Estimated by a model fitted to DFT

crystal  case  theory  result
MgO  C on the O site next to Ti on the Mg site  estimated hybrid DFT (HSE06)  binding energy E_b for neutral defects (positive means attraction) 3.97 eV
GaN  W on the Ga site next to a Na interstitial defect  ML-predicted hybrid DFT (HSE06)  binding energy E_b for (W_Ga-Na_i)^•••• formed from W_Ga^••• + Na_i^• (positive means attraction) -1.37 eV